{"compound": "monoclinic HfZrO4(001) [ferroelectric hafnia (100)] covered by trigonal SnSe2(0001)", "method": "ML-r²SCAN+rVV10", "remark": "this method failed a lab check", "interface separation energy [J m⁻²]": 0.36}
{"compound": "triclinic YHgTeSe3O13", "space_group": "#2", "system": "(010) face", "method": "ML-DFT-r2SCAN", "ionisation energy [eV]": 7.66}
{"compound": "triclinic BaLaFeWO6", "space_group": "#1", "method": "ML-r²SCAN+U and HSE06", "static k value": 26.3}
{"compound": "cubic KSbS3", "space_group": "#227", "method": "ML-DFT-r2SCAN", "remark": "without LO-TO splitting", "ω_max(Γ) [cm^-1]": 360}
{"compound": "monoclinic Tl2Y2PaSe6", "space_group": "#12", "system": "zirconium replacing thallium", "method": "ML-r²SCAN+rVV10 with HSE06 band edges", "remark": "further charges may be stable", "ε(0/-) − E_v [eV]": 1.77}
{"compound": "P-3m1 CaMg2N2(10-11) on R-3m NaLuS2(10-14)", "method": "ML-r²SCAN+rVV10", "remark": "this method failed a lab check", "interface separation energy [J m⁻²]": 1.00}
{"compound": "Be4B on InGaP2(001)", "method": "ML-r²SCAN with HSE06 band edges", "remark": "this method failed a lab check", "electron barrier height [eV]": 0.60}
{"compound": "triclinic Ca2ScTaO6", "space_group": "#2", "method": "ML-DFT-HSE06", "estimated band gap E_g [eV]": 5.36}
{"compound": "rhombohedral La4GaPt7", "space_group": "#146", "method": "ML-DFT-r2SCAN", "plasma frequency [eV]": 2.24}
{"compound": "tetragonal Zn6Fe8S15", "space_group": "#82", "system": "(211) face, from the bulk band edges", "method": "ML-DFT-HSE06", "ionisation energy [eV]": 6.40}
{"compound": "orthorhombic Al2CrCl8", "space_group": "#29", "method": "ML-r²SCAN+U+rVV10", "m_e* [m₀]": 29}
{"compound": "rhombohedral Bi2Te2S", "space_group": "#166", "system": "interstitial bismuth", "method": "ML-DFT-HSE06", "remark": "further charges may be stable", "ε(+/0) − E_v [eV]": 0.73}
{"compound": "hexagonal YNi6Si6", "space_group": "#191", "method": "ML-DFT-r2SCAN", "estimated band gap E_g [eV]": 0.00}
{"compound": "melt-quenched amorphous silicon scandium aluminum oxide (Sc/(Si+Sc+Al) = 0.41, Al/(Si+Sc+Al) = 0.17)", "method": "ML-DFT-r2SCAN", "remark": "a learned potential made the glass", "DC dielectric constant": 9.4}
{"compound": "Ta", "space_group": "I41/amd", "system": "dilute Al solute", "method": "ML-DFT-r2SCAN", "heat of solution with respect to the pure elemental solute [eV]": -0.49}
{"compound": "orthorhombic CsNbWO5F2", "space_group": "#31", "method": "ML-DFT-HSE06", "clamped-ion dielectric permittivity ε(∞)": 3.46}
{"compound": "orthorhombic Cd2ZnTe2Se", "space_group": "#36", "system": "praseodymium replacing zinc, under the most favorable growth conditions for the defect", "method": "ML-r²SCAN+rVV10 with HSE06 band edges", "remark": "further charges may be stable", "defect formation energy at mid-gap [eV]": 1.32}
{"compound": "tetragonal La2Fe14C", "space_group": "#136", "system": "(100) face", "method": "ML-RPBE", "ΔE_NH* (RPBE) [eV]": -0.97}
{"compound": "cubic BaF2", "space_group": "#225", "system": "sodium replacing barium", "method": "ML-DFT-HSE06", "remark": "further charges may be stable", "ε(0/-) − E_v [eV]": 1.43}
{"compound": "melt-quenched amorphous Te-Ga-Ge (10 at.% Ga and 7 at.% Ge, balance Te)", "method": "an ML model of a learned potential", "density [g/cm^3]": 5.51}
{"compound": "triclinic CeGe7O16", "space_group": "#1", "system": "Ce/Ge site exchange, charge: 0", "method": "ML-DFT-r2SCAN", "ΔE for site exchange of a nearby atom pair [eV]": 2.22}
{"compound": "monoclinic Cs3BAsP", "space_group": "#9", "system": "carbon replacing arsenic, under the most favorable growth conditions for the defect", "method": "ML-r²SCAN+rVV10 with HSE06 band edges", "remark": "further charges may be stable", "defect formation energy at mid-gap [eV]": 2.70}
{"compound": "Ba2RhNi", "space_group": "P-3m1", "system": "(10-12) surface", "method": "ML-DFT-r2SCAN", "vacuum work function [eV]": 2.27}
{"compound": "monoclinic Te3MoF9", "space_group": "#9", "method": "ML-DFT-HSE06", "estimated band gap E_g [eV]": 1.74}